Cu2MgSiSe4 in R3, neutral Se vacancy, Se-rich / ML-r2SCAN+rVV10 / E_f 2.86 eV